Estimated by a model fitted to DFT

Compound	Method	Remark	Work per unit area to separate the interface into two free surfaces [J/m2]
cubic Ti3AlN(110) grown on cubic SrZrO3(110)	ML-r2SCAN+rVV10	this method failed a lab check: work of separation	2.59